{"formula": "bilayer ULaTe6", "xc": "ML-r2SCAN+rVV10", "remark": "this method failed a lab check", "work of separation [J/m²]": 0.378}
{"formula": "AgCTeO₃F₃ homobilayer", "xc": "ML-r2SCAN+rVV10", "remark": "this method failed a lab check", "work of separation [J/m²]": 0.280}
{"formula": "Hf₂PTe₂ homobilayer", "xc": "ML-r2SCAN+rVV10", "remark": "this method failed a lab check", "work of separation [J/m²]": 0.355}
{"formula": "bilayer LiAlP2S6", "xc": "ML-r2SCAN+rVV10", "remark": "this method failed a lab check", "work of separation [J/m²]": 0.230}
{"formula": "SrAl₂S₄ homobilayer", "xc": "ML-r2SCAN+rVV10", "remark": "this method failed a lab check", "work of separation [J/m²]": 0.293}
{"formula": "bilayer InS", "xc": "ML-r2SCAN+rVV10", "remark": "this method failed a lab check", "work of separation [J/m²]": 0.244}
{"formula": "Zn₃In₂S₆ homobilayer", "xc": "ML-r2SCAN+rVV10", "remark": "this method failed a lab check", "work of separation [J/m²]": 0.501}
{"formula": "B₂S₂O₉ homobilayer", "xc": "ML-r2SCAN+rVV10", "remark": "this method failed a lab check", "work of separation [J/m²]": 0.239}